Every entry in this file is a machine-learned estimate of what the listed functional would return, not a calculated or measured result. Some random noise has been added.

With the surrogate r2SCAN functional, the relaxed separation work for the Mo(110)/orthorhombic perovskite-type LaScO3(010) boundary decorated with an amount of F equivalent to 0.67 ML (remark: not checked against measurements) works out to 1.6 J/m2.
The surrogate r2SCAN+rVV10 data give the relaxed adhesion energy (work per area to split the interface, minimized over which surface keeps the impurity) for a layer of La(001) on a substrate of wurtzite-type GaN(11-20) with an amount of N equivalent to 1/3 ML sandwiched between them (remark: this method failed its lab check) as about 2.6 J/m².
Estimated relaxed interfacial work of separation for a film of Pd(111) on baddeleyite-type ZrO2(111) with N at a coverage of 1/3 ML at the interface (remark: not checked against measurements) (surrogate r2SCAN): about 0.4 J/m².
Surrogate r2SCAN+rVV10 puts the relaxed work of separation for Ag(001) bonded to Ta2B(101) (CuAl2 structure) with N at an areal density of 10.7 nm^-2 in between (remark: this method has passed no lab check, and failed one on pairs that react) at about 1.2 J/m2.
Note that the surrogate r2SCAN interfacial work of separation (both surfaces relaxed, impurity retained by the one that binds it more strongly) for an overlayer of Al(001) on C49-type HfSi2(111) with 3.9e14 atoms/cm² of Cl at the buried interface (remark: not checked against measurements) is 0.78 J/m².
Our surrogate r2SCAN estimate of the relaxed interfacial work of separation for the RuAl(110)/rhenium diboride-type ReB2(11-20) boundary decorated with 8.0 atoms/nm² of Zr (remark: not checked against measurements) is 3.28 J/m².
Going by surrogate r2SCAN, the work of separation (relaxed, with the impurity staying on whichever surface gives the lower energy) for a layer of Sr(001) on a substrate of Zr-ended aluminium diboride-type ZrB2(0001) with 7.7e14 atoms/cm² of F sandwiched between them (remark: not checked against measurements) should be 0.7 J/m².
Surrogate r2SCAN predicts the work of separation after relaxation for the Ni(111)-on-Ta-ended TaN(0001) (ε-TaN structure) interface carrying Cl impurities at 2.9e14 cm⁻² (remark: not checked against measurements) to be 3.0 J/m².
With surrogate r2SCAN, the relaxed adhesion energy (work per area to split the interface, minimized over which surface keeps the impurity) for PdCoO2(01-12) (delafossite structure) coated with Ru(0001), with B impurities at 4.4e14 cm⁻² at the boundary (remark: not checked against measurements) is 2.5 J/m2.
This section concerns Cu(001) in contact with C-ended WC(0001) (tungsten carbide structure) across an interface containing Cl at 3.9 atoms per nm² (remark: not checked against measurements), whose relaxed interfacial work of separation in surrogate r2SCAN is 1.7 J/m2.
The interfacial work of separation (both surfaces relaxed, impurity retained by the one that binds it more strongly) for Y(0001) on MoB(112) (α-MoB structure) with H at a dose of 2.6e14 cm^-2 where the two meet (remark: not checked against measurements), according to surrogate r2SCAN, is 3.1 J/m2.
Estimated film-substrate work of separation (including relaxation, with the impurity remaining on the surface where it is more stable) for the Fe(110)-on-α-MoB-type MoB(112) interface carrying 7.8e14 C atoms per square centimetre (remark: this method has passed no lab check, and failed one on pairs that react) (surrogate r2SCAN+rVV10): about 3.4 J/m².
For reference, the surrogate r2SCAN interfacial work of separation (both surfaces relaxed, impurity retained by the one that binds it more strongly) for an interface holding B at a dose of 2.7e14 cm^-2 between Au(111) and ZrO2(110) (polar orthorhombic hafnia structure) (remark: not checked against measurements) is 0.97 J/m2.
The relaxed adhesion energy (work per area to split the interface, minimized over which surface keeps the impurity) obtained with surrogate r2SCAN+rVV10 for the Rh(001)/ZrSiO4(101) (zircon structure) interface with 7.6 N atoms per square nanometre (remark: this method failed a lab check: a work of adhesion's change between two substrates) is 0.9 J/m2.
What does surrogate r2SCAN+rVV10 give for the separation energy per unit area (after relaxation, impurity kept on the side that minimizes the energy) of Ru(0001) deposited over Mn impurities at 3.7e14 cm⁻² on tugarinovite-type MoO2(100) (remark: this method has passed no lab check, and failed one on pairs that react)? 2.7 J/m2.
Property: relaxed work of separation (impurity left on the energetically preferred surface); system: Ag(111) on orthorhombic perovskite-type LaInO3(010) with 4.9e14 C atoms per square centimetre trapped beneath the film (remark: this method failed a lab check: a work of adhesion's change between two substrates); surrogate r2SCAN+rVV10 value: about 0.2 J/m2.
